This document contains no calculations or measurements, only machine-learned estimates of what each named method would give. Some random noise has been added.

Checked the estimated r2SCAN meta-GGA interfacial segregation energy for an interface between TiAl2 and Si(001) containing an extra vanadium atom between lattice sites (remark: an idealized interface) and got -2.37 eV.
We report the estimated r2SCAN meta-GGA segregation energy (dopant energy at the best interface site minus that inside the semiconductor) for an interstitial scandium atom at the interface of Si(110) with an overlayer of ScNi2Ga (relaxed from COD 1523490) (remark: an idealized interface) as -2.5 eV.
At the estimated r2SCAN meta-GGA level, the dopant segregation energy for substitutional antimony on the Si site at the boundary between SiGe(110) and a film of HfN (remark: an idealized interface) is -1.6 eV.
Q: What is the estimated r²SCAN+rVV10 work of adhesion (energy per area to part the interface into relaxed surfaces, leaving the impurity where the energy is lower) for In(101) bonded to rock salt-structured SrO(001) with an amount of titanium equivalent to 0.77 ML in between (remark: this method failed a lab check: a work of adhesion's change between two substrates)? A: 1.58 J/m^2.
For a system consisting of W(110) in contact with Hf-terminated aluminium diboride-structured HfB2(0001) across an interface containing fluorine impurities at 3.5e14 cm⁻² (remark: not checked against measurements), the estimated r2SCAN meta-GGA relaxed separation energy per unit area is 2.4 J/m^2.
Next is the (Ru_{i}–F_{i}) defect complex in cubic cadmium telluride, where estimated HSE06 hybrid DFT puts the pairing energy for neutral pair from neutral constituents (isolated defects minus complex) at 1.55 eV.
